* tetragonal Sc2MgSnC [No. 123]: ML-DFT-r2SCAN ε2 at 1.5 eV excluding the intraband (Drude) term 16.2
* Rb3AsO3S [R3c]: ML-r2SCAN+SOC valence-band spin splitting Δv 0.02 meV
* tetragonal BaSr3Ta2Zn2O12 [No. 139]: ML-r2SCAN+U phonon contribution to the Helmholtz free energy (T = 298 K) 14 meV atom⁻¹
* AgTa16Mo7O48 [C2/m]: ML-r2SCAN+U average volume per atom 12.1 Å³/atom
* hexagonal Zr6PtBi2 [No. 189]: ML-DFT-r2SCAN density of electronic states at εF 0.609 per eV per atom
* trigonal Sc7Ge10S2 [No. 162]: ML-DFT-r2SCAN average volume per atom 19.1 Å³/atom
* monoclinic K2Si2S5 [No. 15]: ML-r2SCAN+rVV10 phonon contribution to the Helmholtz free energy (T = 1000 K) -343 meV atom⁻¹
* trigonal Ca3Pd4Bi2As2 [No. 164]: ML-DFT-r2SCAN ε2 at 0.5 eV excluding the intraband (Drude) term 19.2